Machine-learning estimates, not calculations

P4/mmm CuAu(001) on I41/amd Sn(100) was studied in ML-estimated r2SCAN+rVV10, where its work of separation per unit area equals 2.38 J/m^2. Within ML-estimated r2SCAN+rVV10, MgAu(111) covered by AlB2-type YSi2(10-11) is found to have a work of separation per unit area of 1.76 J/m^2. Within ML-estimated r2SCAN+rVV10, I4/mcm Co2B(110) on Im-3m Li(100) is found to have a work of separation per unit area of 2.93 J/m^2. Within ML-estimated r2SCAN+rVV10, I-4 Cu2ZnSnS4(100) on Fd-3m MgSc2S4(100) is found to have a work of separation per unit area of 1.13 J/m^2.